Hf9RhPb2Au12 in P2/m
functional: ML-r²SCAN
cohesive energy with SOC: 4.9 eV per atom

hexagonal Au3AgPt3 in No. 176
functional: ML-r²SCAN
cohesive energy with SOC: 4.2 eV per atom

monoclinic NiSb2S4 in No. 12
functional: ML-r2SCAN+rVV10
cohesive energy with SOC: 3.5 eV per atom

monoclinic MnGe3S6 in No. 11
functional: ML-r²SCAN
cohesive energy with SOC: 3.7 eV per atom